Surrogate-model predictions

With ML-estimated HSE06, we obtain for a Be atom occupying a Hf site next to a La_Hf substitution in polar orthorhombic HfO2 a binding energy with pair and constituents neutral of 1.76 eV.

Calculations on Si at a site normally held by C immediately neighbouring a vacant Si site in 4H-SiC in P63mc with ML-HSE06 yield a binding energy (positive if they attract) (Fermi level at mid-gap) of 2.44 eV.

Calculations on a complex of a Hf_Al substitution and lithium at an aluminum site in α-Al2O3 in R-3c with ML-predicted HSE06 yield a pair binding energy at total charge +1 of 0.62 eV.

With ML-predicted HSE06, we obtain for Mg at a site normally held by Si in the first coordination shell of substitutional Au on the Si site in diamond cubic Si a binding energy (positive if they attract) (Au_Si(+1) + Mg_Si(0) → Au_Si–Mg_Si(+1)) of 2.06 eV.

Calculations on a Mo atom occupying a Ga site beside As on the N site in wurtzite GaN in P63mc with ML-estimated HSE06 yield a binding energy (positive if they attract) (As_N(0) + Mo_Ga(+3) → As_N–Mo_Ga(+3)) of 0.36 eV.

With ML-estimated HSE06, we obtain for Na on Hf's site next to interstitial K in HfZrO4 in Pc (an ordered alloy) a Fermi-level-dependent binding energy at the host's own trapped hole's level of 0.23 eV.

Calculations on a pair made of a Zr-for-Cd substitution and vanadium at an interstitial site in cubic CdTe with estimated DFT-HSE06 yield an association energy (neutral defects, positive if bound) of 0.48 eV.

With ML-HSE06, we obtain for a nearest-neighbor pair of zirconium replacing a lanthanum atom and hafnium at an aluminum site in rhombohedral perovskite LaAlO3 a binding energy (positive if they attract) (Hf_Al(+1) + Zr_La(+1) → Hf_Al–Zr_La(+2)) of 0.1 eV.

Calculations on Ba on Zr's site next to interstitial H in monoclinic ZrO2 with ML-predicted HSE06 yield a neutral-state association energy of 3.84 eV.

With surrogate HSE06, we obtain for the nearest-neighbour pair of Fe at an interstitial site and the Sc-on-Si substitution in α-quartz SiO2 in P3221 a binding energy evaluated at the conduction band's bottom of 0.4 eV.

With ML-HSE06, we obtain for the nearest-neighbour configuration of one B atom in place of a host Al atom and the As_N substitutional defect in wurtzite AlN a complex binding energy for total charge +1 of 1.4 eV.

With estimated HSE06, we obtain for Al substituting for Ge next to substitutional Zn on the Ge sublattice in diamond-cubic Ge in Fd-3m a binding energy for Al_Ge(-1) + Zn_Ge(-2) + 2 h⁺ → Al_Ge–Zn_Ge(-1) of -0.13 eV.

With ML-predicted HSE06, we obtain for a complex of F occupying one O site and one As atom in place of a host Ga atom at nearest-neighbour separation in β-Ga2O3 a binding energy evaluated at the host's own trapped hole's level of -1 eV.

Calculations on the Mg_Ga-Na_Ga pair in zinc-blende GaAs with estimated HSE06 yield a fixed-charge binding energy for Mg_Ga(-1) + Na_Ga(-2) → Mg_Ga–Na_Ga(-3) of -0.6 eV.

With surrogate HSE06, we obtain for a complex of an interstitial F atom and a single O atom replacing N at nearest-neighbour separation in BN in F-43m a binding energy associated with O_N(+1) + F_i(-1) → O_N–F_i(0) of 2.03 eV.

With ML-HSE06, we obtain for a complex of Si on the O site and a Mn interstitial in bixbyite In2O3 in Ia-3 a pair binding energy (Si_O(+4) + Mn_i(+2) → Si_O–Mn_i(+6)) of -1.54 eV.